Machine-learning estimates, not calculations

1. I41/amd YSi2 (001)/R-3m CuInO2 (11-20) interface: ML-predicted r²SCAN+rVV10 (remark: this method failed a lab check: work of separation) work of separation 1.73 J/m²
2. Pm-3m TiRu(100) on P42/nmc HfO2(001): ML-predicted r²SCAN+rVV10 (remark: this method failed a lab check: work of separation) work of separation 2.42 J/m²
3. Fd-3m LiGa (100)/I4/mcm CoSn2 (110) interface: ML-predicted r²SCAN+rVV10 work of separation 1.68 J/m²
4. I4/mcm V5Si3 (101)/P63/mmc Ru (0001) interface: ML-predicted r²SCAN+rVV10 work of separation 5.4 J/m²